# Estimates from a network trained on simulations for materials that may not exist

(Lu,B)Ox-inserted amorphous SiO2/HfO2 (inserted cations: 75% Lu, 25% B)
functional: ML-r²SCAN
remark: a learned potential made the glass; this method failed a lab check; the HfO2 is largely crystalline
threshold voltage shift: -0.204 V

(La,Zr)Ox-inserted amorphous SiO2/HfO2 (inserted cations: 75% La, 25% Zr)
functional: ML-r²SCAN
remark: a learned potential made the glass; this method failed a lab check; the HfO2 is largely crystalline
threshold voltage shift: -0.522 V

(In,Ag)Ox-inserted amorphous SiO2/HfO2 (inserted cations: 75% In, 25% Ag)
functional: ML-r²SCAN
remark: a learned potential made the glass; this method failed a lab check; the HfO2 is largely crystalline
threshold voltage shift: -0.479 V

(La,Eu)Ox-inserted amorphous SiO2/HfO2 (inserted cations: 75% La, 25% Eu)
functional: ML-r²SCAN
remark: a learned potential made the glass; this method failed a lab check; the HfO2 is largely crystalline
threshold voltage shift: -0.597 V

(Nb,Gd)Ox-inserted amorphous SiO2/HfO2 (inserted cations: 50% Nb, 50% Gd)
functional: ML-r²SCAN
remark: a learned potential made the glass; this method failed a lab check; the HfO2 is largely crystalline
threshold voltage shift: -0.207 V

(Ce,C)Ox-inserted amorphous SiO2/HfO2 (inserted cations: 75% Ce, 25% C)
functional: ML-r²SCAN
remark: a learned potential made the glass; this method failed a lab check; the HfO2 is largely crystalline
threshold voltage shift: -0.554 V

a-SiO2/a-HfO2 (oxide layer: 50% Ba + 50% Sr, 3.6×10¹⁴ cations/cm²)
functional: ML-r²SCAN
remark: a learned potential made the glass; this method failed a lab check; the HfO2 is largely crystalline
threshold voltage shift: -1.289 V

(Ca,Li)Ox-inserted amorphous SiO2/HfO2 (inserted cations: 75% Ca, 25% Li)
functional: ML-r²SCAN
remark: a learned potential made the glass; this method failed a lab check; the HfO2 is largely crystalline
threshold voltage shift: -0.874 V

(Y,Ti)Ox-inserted amorphous SiO2/HfO2 (inserted cations: 75% Y, 25% Ti)
functional: ML-r²SCAN
remark: a learned potential made the glass; this method failed a lab check; the HfO2 is largely crystalline
threshold voltage shift: -0.276 V

(Mo,Sm)Ox-inserted amorphous SiO2/HfO2 (inserted cations: 75% Mo, 25% Sm)
functional: ML-r²SCAN
remark: a learned potential made the glass; this method failed a lab check; the HfO2 is largely crystalline
threshold voltage shift: -0.301 V

(Yb,Tm)Ox-inserted amorphous SiO2/HfO2 (inserted cations: 50% Yb, 50% Tm)
functional: ML-r²SCAN
remark: a learned potential made the glass; this method failed a lab check; the HfO2 is largely crystalline
threshold voltage shift: -0.271 V

(B,Bi)Ox-inserted amorphous SiO2/HfO2 (inserted cations: 50% B, 50% Bi)
functional: ML-r²SCAN
remark: a learned potential made the glass; this method failed a lab check; the HfO2 is largely crystalline
threshold voltage shift: -0.603 V

amorphous SiO2/HfO2 with an oxide layer of 50% Po and 50% Ti
functional: ML-r²SCAN
remark: a learned potential made the glass; this method failed a lab check; the HfO2 is largely crystalline
threshold voltage shift: -0.741 V

(Be,W)Ox-inserted amorphous SiO2/HfO2 (inserted cations: 50% Be, 50% W)
functional: ML-r²SCAN
remark: a learned potential made the glass; this method failed a lab check; the HfO2 is largely crystalline
threshold voltage shift: 0.010 V

amorphous SiO2/HfO2 with an oxide layer of Te, at 10.9×10¹⁴ cations/cm²
functional: ML-r²SCAN
remark: a learned potential made the glass; this method failed a lab check; the HfO2 is largely crystalline
threshold voltage shift: -0.913 V

(Mg,Gd)Ox-inserted amorphous SiO2/HfO2 (inserted cations: 75% Mg, 25% Gd)
functional: ML-r²SCAN
remark: a learned potential made the glass; this method failed a lab check; the HfO2 is largely crystalline
threshold voltage shift: -0.375 V